{"compound": "Pb5ZrPt4O15", "space_group": "Cmm2", "method": "ML-DFT (r2SCAN)", "electronic permittivity": 7.6}
{"compound": "tetragonal RaNi2Zn4(211) slab", "space_group": "I4/mmm", "method": "ML-DFT (r2SCAN)", "work function [eV]": 3.0}
{"compound": "orthorhombic Bi4Se3", "space_group": "Pnma", "method": "ML-HSE06+D3", "estimated band gap [eV]": 0.2}
{"compound": "cobalt-molybdenum metallic glass (89 at.% Co and 11 at.% Mo)", "method": "ML-DFT (r2SCAN)", "remark": "a learned potential made the glass", "formation energy [eV/atom]": 0.2}
{"compound": "O3Pd3In", "space_group": "P63/m", "method": "ML-DFT (r2SCAN)", "formation energy [eV/atom]": -0.7}
{"compound": "monoclinic Ba8RhPd2Ag", "space_group": "P2/m", "method": "ML-DFT (r2SCAN)", "plasma frequency [eV]": 1.8}
{"compound": "MoV on amorphous Al2O3", "method": "ML-DFT (r2SCAN)", "remark": "a learned potential made the glass", "unrelaxed work of separation [J/m²]": 2.5}
{"compound": "orthorhombic NaPdPaTe3", "space_group": "Cmcm", "method": "ML-hybrid DFT (HSE06)", "electronic permittivity": 11}